These calculated values have been blurred a little, so none is exact.

When N on O's site in HfO2 (Pca21) is treated with approximate HSE06, the metastable transition level ε(3+/4+) measured from the VBM is 0.8 eV.
Entry for the C(Al)-Ge(Al) complex in alpha-Al₂O₃ (remark: C_Al–Ge_Al(-6) has rearranged away from the named sites; some electrons of C_Al–Ge_Al(-6) may be the host's own; C_Al–Ge_Al(-6) may not be converged): approximate r2SCAN metastable transition level ε(6-/5-) measured from the VBM = about 6.18 eV.
For the N(O)-Y(Hf) complex in hafnon (HfSiO₄) (remark: the host may rearrange around N_O–Y_Hf(+1)), we find the approximate r2SCAN metastable transition level ε(+/2+) measured from the VBM to be 0.5 eV.
Approximate HSE06 | Liᵢ in monoclinic HfO₂ | metastable transition level ε(0/+) measured from the VBM | about 5.5 eV
Note that the approximate HSE06 metastable transition level ε(4-/3-) measured from the VBM for the Mg(Hf)-Sr(Hf) complex in ordered Hf₀.₅Zr₀.₅O₂ (Pc, No. 7, long-range-ordered alloy) is 1.87 eV.
Note on Sr on Zr's site next to Ti on Zr's site in monoclinic ZrO2 (P21/c) (remark: the host may rearrange around Sr_Zr–Ti_Zr(0)): metastable transition level ε(-/0) measured from the VBM with approximate HSE06 is 1.41 eV.
Result for the As(N)-C(Ga) complex in GaN (remark: As_N–C_Ga can rearrange into a lower defect), approximate r2SCAN level, metastable transition level ε(2+/3+) measured from the VBM: about -0.1 eV.
For Gaᵢ in monoclinic Ga₂O₃, the approximate r2SCAN metastable transition level ε(+/2+) measured from the VBM is about 2.38 eV.
Result for the La(Hf)-Y(Hf) complex in polar orthorhombic HfO₂ (Pca2₁, No. 29), approximate HSE06 level, metastable transition level ε(2-/-) measured from the VBM: about 0.87 eV.
Approximate r2SCAN puts the metastable transition level ε(0/+) measured from the VBM for Hᵢ in wurtzite BeO (P6₃mc, No. 186) at about 5.60 eV.
Modelling the Ge(Zr)-Oᵢ complex in m-ZrO₂ with approximate HSE06, one finds that the metastable transition level ε(2-/-) measured from the VBM is about 1.8 eV.
Turning to interstitial O next to interstitial O in hexagonal La2O3 (P-3m1), the approximate HSE06 metastable transition level ε(3-/2-) measured from the VBM amounts to about 2.57 eV.
Our approximate HSE06 estimate of the metastable transition level ε(2-/-) measured from the VBM for the Zn(Ga)-V(In) complex in InGaZnO₄ (P2/m, No. 10, long-range-ordered alloy) (remark: the host may rearrange around Zn_Ga–v_In(-1); Zn_Ga–v_In can rearrange into a lower defect) is about 1.94 eV.
The approximate r2SCAN functional places the metastable transition level ε(+/2+) measured from the VBM for the Si(In)-Hᵢ complex in InP at about 0.34 eV.
Property: metastable transition level ε(3-/2-) measured from the VBM; system: the Ga(Hf)-Mg(Hf) complex in ordered Hf₀.₅Zr₀.₅O₂ (Pc, No. 7, long-range-ordered alloy); approximate HSE06 value: about 1.71 eV.
